Surrogate-model predictions

According to estimated r²SCAN, beryllium interstitial migration in CSi (P6₃mc, #186) (4H, q = 0) has a migration barrier of 1.74 eV. At the estimated HSE level, a P(O)-Zr(Hf) pair in monoclinic HfO₂ shows a binding energy Eb for neutral defects (positive if bound) of 0.06 eV.